Output of a DFT surrogate for known or invented materials (not simulated directly):

According to ML-r2SCAN+U, with HSE06's ε∞, Ta9TlV4O34 (#9) has a static dielectric constant ε0 of 35.1.
According to ML-PBEsol+U, MgRu2O6 (P321) has a static dielectric constant ε0 of 42.7.
At the ML-r2SCAN level, AlCdO3 (#66) shows a static dielectric constant ε0 of 8.7.
At the ML-r2SCAN level, LaAc2NpO8 (#62) shows a static dielectric constant ε0 of 20.1.
At the ML-r2SCAN and r2SCAN+rVV10 level, C8HCsN4O2 (#2) shows a static dielectric constant ε0 of 4.71.
According to ML-r2SCAN and r2SCAN+rVV10, AlIn3Ga2Se6 (#8) has a static dielectric constant ε0 of 22.0.
At the ML-r2SCAN+U and HSE06 level, Sc2NiSnO6 (#14) shows a static dielectric constant ε0 of 20.6.
At the ML-HSE06 level, SrBa2(PO4)2 (#148) shows a static dielectric constant ε0 of 13.3.
According to ML-r2SCAN, Rb3KBe2F8 (#164) has a static dielectric constant ε0 of 6.6.
According to ML-r2SCAN and HSE06, Pt8I9Br14F9 (P21) has a static dielectric constant ε0 of 7.6.
At the ML-PBEsol+U level, Mg4Ti5MoO16 (#1) shows a static dielectric constant ε0 of 22.8.
According to ML-r2SCAN+U and HSE06, Ca2MnZrO6 (#14) has a static dielectric constant ε0 of 25.4.
According to ML-r2SCAN, (NF3)2·HF (#5) has a static dielectric constant ε0 of 3.87.
According to ML-r2SCAN+U, with HSE06's ε∞, FeCr(BO3)2 (#148) has a static dielectric constant ε0 of 10.7.
At the ML-HSE06 level, Tl4V2O7 (#164) shows a static dielectric constant ε0 of 24.1.
According to ML-r2SCAN+U and HSE06, LiFe2InGa2O8 (#10) has a static dielectric constant ε0 of 14.1.
At the ML-r2SCAN+rVV10 and HSE06 level, HgTa2F12 (#45) shows a static dielectric constant ε0 of 6.8.
According to ML-r2SCAN and r2SCAN+rVV10, MgHgS2 (Amm2) has a static dielectric constant ε0 of 11.0.
At the ML-r2SCAN level, Ba3O(TeO3)2 (#13) shows a static dielectric constant ε0 of 16.5.
At the ML-r2SCANh level, Ag7CaZrTa7O24 (#146) shows a static dielectric constant ε0 of 72.
According to ML-HSE06, Li3GaHfO5 (#33) has a static dielectric constant ε0 of 11.3.
At the ML-r2SCAN and r2SCAN+rVV10 level, RuC4O4 (#72) shows a static dielectric constant ε0 of 5.84.
According to ML-r2SCAN, LuInO3 (P63/mmc) has a static dielectric constant ε0 of 14.6.
At the ML-r2SCAN level, LaIrSe3 (#62) shows a static dielectric constant ε0 of 22.5.